ML estimates for materials that may not exist:

We ran ML-r2SCAN on rhombohedral Al9In3Ge3IrRh8 (R3m) and found that its bulk modulus K is 150 GPa.
When rhombohedral SrLa2Ru (R3m) is calculated with ML-r2SCAN, the bulk modulus K is 23 GPa.
We ran ML-r2SCAN on orthorhombic Na2Ir3O9 (Cmcm) and found that its bulk modulus K is 90 GPa.
When Sc3Mg2Tc (P-4) is calculated with ML-r2SCAN, the bulk modulus K is 62 GPa.
When B2O3 (P32) is calculated with ML-r2SCAN, the bulk modulus K is 87 GPa.
When tetragonal VPd6Ni (P4/mmm) is calculated with ML-r2SCAN, the bulk modulus K is 185 GPa.
We ran ML-r2SCAN on Ga2(SeO3)3 (P42/mnm) and found that its bulk modulus K is 67 GPa.
We ran ML-r²SCAN+D4 on LiTaCoGa (F-43m) and found that its bulk modulus K is 175 GPa.